According to ML-r2SCAN, TiTa$_6$ [P-3m1, no. 164] has an elastic constant C$_{13}$ of 147 GPa. At the ML-r2SCAN level, TaMg2Sn [P4mm] shows an elastic constant C$_{13}$ of 45 GPa. According to ML-r2SCAN, ordered Ti$_{0.8}$Hf$_{0.2}$N [I4, no. 79] has an elastic constant C$_{13}$ of 150 GPa. At the ML-r²SCAN+rVV10 level, Na$_2$Y$_2$MgSnS$_6$ [P2$_1$, no. 4] shows an elastic constant C$_{13}$ of 32 GPa. According to ML-r2SCAN, MoCo$_2$ [Cmcm, no. 63] has an elastic constant C$_{13}$ of 140 GPa. At the ML-r2SCAN level, Pr5BiH9N2Cl3 [Cc] shows an elastic constant C$_{13}$ of 32 GPa. According to ML-r²SCAN+U, La$_3$Ce$_3$Ti$_4$Ga$_2$O$_{21}$ [Cmmm, no. 65] has an elastic constant C$_{13}$ of 130 GPa. At the ML-r2SCAN level, TiRhAu [Imm2, no. 44] shows an elastic constant C$_{13}$ of 134 GPa. At the ML-r²SCAN+U level, Ca$_8$MnTlCr$_7$F$_{43}$ [P-1, no. 2] shows an elastic constant C$_{13}$ of 40 GPa. According to ML-r2SCAN, Pd3NCu2Al3 [P-62m] has an elastic constant C$_{13}$ of 128 GPa. According to ML-r2SCAN, Sr2La4ZnGa3 [P-4m2] has an elastic constant C$_{13}$ of 26 GPa. At the ML-r2SCAN level, BaY$_2$In$_2$GeSe$_3$O$_6$ [P1, no. 1] shows an elastic constant C$_{13}$ of 41 GPa. At the ML-r2SCAN level, Ge2NbO6 [Pc] shows an elastic constant C$_{13}$ of 78 GPa. At the ML-r2SCAN level, YSn$_2$ [R-3m, no. 166] shows an elastic constant C$_{13}$ of 37 GPa. According to ML-r2SCAN, Tb9Th3Tc2N14 [C2/m] has an elastic constant C$_{13}$ of 105 GPa. At the ML-r2SCAN level, TiSiB$_4$ [Pbam, no. 55] shows an elastic constant C$_{13}$ of 76 GPa. At the ML-r2SCAN level, Sr2CaB3P3O15 [Cm] shows an elastic constant C$_{13}$ of 53 GPa. According to ML-r2SCAN, ordered Sr$_{0.625}$Ba$_{0.375}$ [I4/mcm, no. 140] has an elastic constant C$_{13}$ of 5 GPa. At the ML-r²SCAN+rVV10 level, Co6Ni2Ga [Fmmm] shows an elastic constant C$_{13}$ of 140 GPa. At the ML-r2SCAN level, TiVInS [P-3m1, no. 164] shows an elastic constant C$_{13}$ of 62 GPa. At the ML-r2SCAN level, CrCoPt$_2$ [P4/mmm, no. 123] shows an elastic constant C$_{13}$ of 143 GPa. According to ML-r²SCAN+rVV10, C$_{36}$H$_{42}$O$_2$ [P-1, no. 2] has an elastic constant C$_{13}$ of 8 GPa. At the ML-r2SCAN level, FeB$_4$Ir$_2$Rh [Imm2, no. 44] shows an elastic constant C$_{13}$ of 197 GPa. At the ML-r2SCAN level, MgV$_2$Al$_4$ [I4/mmm, no. 139] shows an elastic constant C$_{13}$ of 41 GPa. At the ML-r2SCAN level, La$_2$ScSi$_2$ [C2/m, no. 12] shows an elastic constant C$_{13}$ of 34 GPa. According to ML-r²SCAN+rVV10, Y6IrAg2 [P-62m] has an elastic constant C$_{13}$ of 51 GPa. At the ML-r²SCAN+rVV10 and r²SCAN level, ZnSb$_2$F$_{12}$ [C2, no. 5] shows an elastic constant C$_{13}$ of 18 GPa. According to ML-r2SCAN, YbRhIn$_4$ [Pmma, no. 51] has an elastic constant C$_{13}$ of 48 GPa. According to ML-r²SCAN+rVV10, Ba$_2$ScGaO$_5$ [Cmc2$_1$, no. 36] has an elastic constant C$_{13}$ of 51 GPa. According to ML-r2SCAN, SrBe$_2$F$_6$ [P-31m, no. 162] has an elastic constant C$_{13}$ of 47 GPa. At the ML-r²SCAN+rVV10 level, Al2GeTe3S [I-4] shows an elastic constant C$_{13}$ of 17 GPa. According to ML-r²SCAN+U, PbCuO$_2$ [P-3m1, no. 164] has an elastic constant C$_{13}$ of 35 GPa.